compound  space group  system  theory  result
Br$_{8}$InK$_{3}$Tl$_{4}$  R-3m, no. 166  (10-11) facet  ML-r2SCAN+rVV10  surface energy 0.23 J/m²
AsSeSm  P4/nmm, no. 129  -  ML-r²SCAN  formation energy -1.69 eV per atom